Estimates for ideal, clean interfaces

{"compound": "film of cubic TiN (100) on tetragonal Cu2HgSiTe4 (110)", "method": "ML-estimated r2SCAN+rVV10", "remark": "this method failed a lab check: work of separation", "work of separation per unit area [J/m^2]": 0.81}
{"compound": "Fm-3m ThN(100) on Pm-3m CoGa(110)", "method": "ML-estimated r2SCAN+rVV10", "work of separation per unit area [J/m^2]": 2.36}
{"compound": "film of trigonal TiSe2 (0001) on tetragonal Nb5Te4 (110)", "method": "ML-estimated r2SCAN+rVV10", "work of separation per unit area [J/m^2]": 0.46}
{"compound": "Fm-3m LiBr(100) on F-43m YNiBi(110)", "method": "ML-estimated r2SCAN+rVV10", "work of separation per unit area [J/m^2]": 0.49}
{"compound": "film of tetragonal PtS (112) on tetragonal MgF2 (100)", "method": "ML-estimated r2SCAN+rVV10", "work of separation per unit area [J/m^2]": 0.32}
{"compound": "Pm-3m VTc(110) on P63mc BeO(11-20)", "method": "ML-estimated r2SCAN+rVV10", "remark": "this method failed a lab check: work of separation", "work of separation per unit area [J/m^2]": 1.23}
{"compound": "Fm-3m KF(100) on P-43m Cu3TaS4(100)", "method": "ML-estimated r2SCAN+rVV10", "work of separation per unit area [J/m^2]": 0.61}
{"compound": "film of hexagonal La (0001) on cubic TlBr (110)", "method": "ML-estimated r2SCAN+rVV10", "remark": "this method failed a lab check: work of separation", "work of separation per unit area [J/m^2]": 1.21}
{"compound": "La(001) on ZrN(001) (rock salt structure)", "method": "ML-estimated r2SCAN+rVV10", "remark": "this method has passed no lab check, and failed one on pairs that react", "interface separation energy [J/m^2]": 1.87}
{"compound": "film of orthorhombic Pd7Se4 (010) on hexagonal Mg (10-10)", "method": "ML-estimated r2SCAN+rVV10", "work of separation per unit area [J/m^2]": 2.76}
{"compound": "film of rhombohedral Ti8C5 (01-12) on cubic VN (100)", "method": "ML-estimated r2SCAN+rVV10", "work of separation per unit area [J/m^2]": 2.28}
{"compound": "film of orthorhombic Ru5Si3 (110) on hexagonal Ta3AlC2 (0001)", "method": "ML-estimated r2SCAN+rVV10", "work of separation per unit area [J/m^2]": 5.25}